Surrogate-model predictions

compound	method	remark	result
CuAu(101) on Ti-ended Ti5Si3(0001) (Mn5Si3 structure)	ML-estimated r2SCAN+rVV10	this method has passed no lab check, and failed one on pairs that react	separation work 3.41 J/m2
film of AuZn(111) on ZrTe5(010)	ML-estimated r2SCAN+rVV10	-	ideal work of separation (W_sep) 0.58 J/m2